Machine-learning estimates, not calculations

polar orthorhombic hafnium(IV) oxide (Pca2_1), complex formed by Br incorporated on the O sublattice and W incorporated on the Hf sublattice (BrO–WHf) / ML-HSE06 (remark: shallow levels aren't counted) / (3-/2-) thermodynamic transition level above the valence band edge: 5.2 eV